Rough figures, taken from calculations and perturbed at random

1. rhombohedral AlLaO3, Pt interstitial migration, charge state 0: approximate DFT-HSE06 migration energy (E_m) for three-dimensional transport 1.34 eV
2. Al2O3 (R-3c), S migration by the vacancy mechanism, corundum, on O's site, paired with a vacancy of O, charge +2: approximate DFT-r2SCAN migration energy (E_m) for three-dimensional transport 2.26 eV
3. BeO (P63mc), Cu migration by the interstitial mechanism, wurtzite, charge 0, unpaired electrons: 1: approximate DFT-r2SCAN ΔE_m for migration in the (0 0 1) plane 0.64 eV
4. zinc-blende GaAs, V_{As}-mediated Se_{As} diffusion, charge state -2: approximate DFT-r2SCAN migration energy (E_m) for three-dimensional transport 3.01 eV
5. β-Si3N4, Na interstitial migration, charge state +1: approximate DFT-r2SCAN energy barrier for migration along [0 0 1] 0.08 eV
6. tetragonal SnO, Sb interstitial migration, charge state +1: approximate DFT-r2SCAN ΔE_m for migration in the (0 0 1) plane 0.79 eV
7. tetragonal TiSrO3, Ni interstitial migration, charge state +2: approximate DFT-r2SCAN (remark: At the highest saddle the closed shell isn't the lowest electronic state; If the spin changes on the way, to 2 unpaired electrons, the barrier in r2SCAN could be as low as 1.77 eV; If the spin changes on the way, to 2 unpaired electrons, the barrier in HSE06 could be as low as 1.78 eV) migration energy (E_m) for three-dimensional transport 2.99 eV
8. bulk 2H-WS2, Na interstitial migration, charge state +1: approximate DFT-r2SCAN (remark: r2SCAN's barrier changed by -0.16 eV from the smaller supercell to the larger, so it may not be converged in the cell's size) ΔE_m for migration in the (0 0 1) plane 0.81 eV
9. zinc-blende BN, K interstitial migration, charge state +1: approximate DFT-HSE06 migration energy (E_m) for three-dimensional transport 1.38 eV
10. diamond-cubic Ge, F interstitial migration, charge state -1: approximate DFT-r2SCAN migration energy (E_m) for three-dimensional transport 0.58 eV
11. fcc Al, F interstitial migration: approximate DFT-r2SCAN migration energy (E_m) for three-dimensional transport 0.35 eV